Rough figures, taken from calculations and perturbed at random

Compound, System, Theory, (3+/2+) level relative to the valence band maximum [eV]
m-HfO2, silicon-copper pair (Si_{Hf}–Cu_{i}), approximate HSE06 hybrid DFT, 0.29